Task: estimate the ML-r²SCAN+rVV10 result for Ti(0001) on PdCoO2(01−11) (delafossite structure) (remark: this method failed a lab check).
Answer: W_sep 5.48 J m-2

Task: estimate the ML-r²SCAN+rVV10 result for the MoC(10−10)–CoAl(110) interface (remark: this method failed a lab check).
Answer: W_sep 4.47 J m-2

Task: estimate the ML-r²SCAN+rVV10 result for the SrMoO3(110)–Cu(001) interface (remark: this method failed a lab check).
Answer: W_sep 1.59 J m-2

Q: What does ML-r²SCAN+rVV10 give for Cr(110) on Zr-ended Zr2SnC(0001) (211 MAX structure) (remark: this method failed a lab check)?
A: The W_sep is 4.09 J m-2.